# Properties predicted by machine learning for real and hypothetical materials

crystal & symmetry & case & functional & remark & result \\
\hline
trigonal As₂In₂MgSe & P3m1 & (011̄7)-oriented surface & ML-r2SCAN+rVV10 & - & surface energy 0.7 J/m² \\
rhombohedral Fe₂Sb₃Sc & R3m & - & ML-DFT-r2SCAN & - & formation energy -0.2 eV per atom \\
Pd(111) on HfO2(101) (tetragonal zirconia structure) & - & - & ML-r2SCAN+rVV10 with HSE06 band edges & - & electron barrier 3.0 eV \\
PuCaS3 & Cmc21 & Al on Pu's site & ML-r2SCAN+rVV10 with HSE06 band edges & further charges may be stable & transition level above valence band (+1/0) 0.5 eV \\
orthorhombic LaSn₆Y & Imm2 & - & ML-DFT-r2SCAN & - & plasma frequency 4.6 eV \\
OsSi4As4 & P1 & - & ML-DFT-r2SCAN & - & shear modulus 82 GPa \\
hexagonal Ce₃O & P6₃22 & (101̄1)-oriented surface & ML-DFT-r2SCAN & - & work function 2.8 eV \\
tetragonal Ca₃Ni₂ & P4/mmm & - & ML-DFT-r2SCAN & - & plasma frequency 2.8 eV \\
GdC2AtO6 & C2/c & - & ML-DFT-r2SCAN & - & estimated band gap 2.8 eV \\
rhombohedral GaMn₅V₆ & R3m & (112̄0)-oriented surface & ML-DFT-r2SCAN & - & work function 4.6 eV \\
Bi6AsO12 & R-3 & - & ML-DFT-r2SCAN & - & shear modulus 30 GPa \\
junction between ZnSe and AlₓGa₁₋ₓAs (x = 0.6875), pseudomorphic on GaAs(001) & - & - & ML-HSE06 + spin-orbit coupling & this method failed a lab check & electron barrier from the first layer into the second 0.3 eV \\
monoclinic ordered Hf₀.₅Ti₂.₅N₂ & C2/m & - & ML-r2SCAN+rVV10 & - & estimated band gap 0.0 eV \\
Al0.0625Ga0.9375As/In0.0625Al0.9375As on Si(001) & - & - & ML-HSE06 + spin-orbit coupling & this method failed a lab check & hole barrier from the first layer into the second 0.5 eV \\
Gd2U2O7 & Fd-3m & - & ML-DFT-r2SCAN & - & estimated band gap 0.0 eV \\
perovskite Ti₃AlC(100)/rhombohedral MgAl₂Se₄(0001) contact & - & - & ML-r2SCAN+rVV10 with HSE06 band edges & this method failed a lab check & electron barrier 0.2 eV \\
hexagonal Cs₂KSb & P6₃/mmc & - & ML-r2SCAN+rVV10 & - & formation energy -0.6 eV per atom \\
Mg0.5625Zn0.4375S0.25Te0.75/Zn0.1875Cd0.8125Se0.5625Te0.4375 on InP(001) & - & - & ML-HSE06 + spin-orbit coupling & this method failed a lab check & electron barrier from the first layer into the second -0.9 eV \\
amorphous gallium-germanium-arsenic (70 at.% Ga, 10 at.% Ge and 20 at.% As) & - & - & ML-DFT-HSE06 & a learned potential made the glass & estimated gap without tail states 1.9 eV \\
Be4Cu4Pd10SeS & I4/mmm & - & ML-r2SCAN+D4 & - & bulk modulus 159 GPa \\
melt-quenched amorphous germanium-selenium-sulfur (25 at.% Ge, 50 at.% Se and 25 at.% S) & - & - & ML-r2SCAN+rVV10 & a learned potential made the glass & density 3.6 g/cm³ \\
rhombohedral AgLa₂NV & R3̄m & - & ML-DFT-r2SCAN & - & bulk modulus 80 GPa \\
F-43m CdS(100) on I-4 Cu2ZnSnSe4(100) & - & - & ML-r2SCAN+rVV10 with HSE06 band edges & - & valence offset (film less substrate) -1.2 eV \\
tetragonal AgF₆MgY & P4₂nm & Zr_{Y} & ML-DFT-HSE06 & further charges may be stable & transition level above valence band (0/-1) 4.7 eV \\
tetragonal FrLaO₇Pa₂ & P4/mmm & - & ML-DFT-r2SCAN & - & estimated band gap 3.0 eV \\
hexagonal CdS(101̄0) on top of tetragonal BiOBr(001) & - & - & ML-r2SCAN+rVV10 with HSE06 band edges & - & valence offset (film less substrate) 1.5 eV \\
tetragonal BBi₃Lu & P4mm & (110)-oriented surface & ML-DFT-r2SCAN & - & work function 4.0 eV \\
YAs/AlGaN₂(0001) & - & - & ML-r2SCAN with HSE06 band edges & this method failed a lab check & electron barrier 1.4 eV \\
melt-quenched amorphous Al₀.₆Si₀.₂₄Sr₀.₁₆Ox & - & - & ML-DFT-r2SCAN & a learned potential made the glass & estimated gap with tail states 4.2 eV \\
P213 RuSi(110) on R-3m KErTe2(0001) & - & - & ML-r2SCAN+rVV10 with HSE06 band edges & 4f levels left out & valence offset (film less substrate) -0.4 eV \\
monoclinic OSc₆Sn₂ & P2₁/c & (010)-oriented surface & ML-DFT-PBEsol & - & surface energy 1.3 J/m² \\
Ru(0001) on Na2O(110) (antifluorite structure) & - & - & ML-r2SCAN+rVV10 with HSE06 band edges & - & electron barrier 0.8 eV \\